Q: What does ML-r2SCAN with HSE06's shift give for SiAlCaO$_x$ glass (Si:Al:Ca = 73:17:10) (remark: a learned potential made the glass; this method failed a lab check)?
A: The predicted Tauc band gap is 7.0 eV.

Q: What does ML-r2SCAN+rVV10 give for Ru(0001) [P6$_3$/mmc] with a NbSb$_2$(001) [C2/m] overlayer, fit 2 (remark: this method failed a lab check)?
A: The ideal work of separation is 3.9 J m⁻².

Task: estimate the ML-r2SCAN+rVV10 with HSE06 band edges result for an In-site vacancy in tetragonal K$_2$TlInTe$_4$ (I$\bar{4}$2m) (in the growth that favours it most) (remark: further charges may be stable).
Answer: ΔH$_f$ (E$_F$ = E$_{VBM}$ + E$_g$/2) 1.6 eV

Task: estimate the ML-r2SCAN result for tetragonal Ba$_5$Gd$_8$Zn$_4$O$_{21}$ (I4/m).
Answer: static dielectric constant 22

Task: estimate the ML-r2SCAN with HSE06 band edges result for Rh$_2$Si on top of SiGe(001) (remark: this method failed a lab check).
Answer: Schottky barrier Φ$_n$ 0.7 eV

Task: estimate the ML-r2SCAN result for Ti$_2$N on top of InAlAs$_2$(110).
Answer: γ$_{int}$ 1.1 J m⁻²

Q: What does ML-r2SCAN give for Ti$_2$AlC on top of AlGaN$_2$(0001)?
A: The γ$_{int}$ is -1.9 J m⁻².

Task: estimate the ML-r2SCAN with HSE06 band edges result for Ge on Zn's site in MgZnGe2As3P (P1) (remark: further charges may be stable).
Answer: (0/+1) charge transition level above the VBM 1.1 eV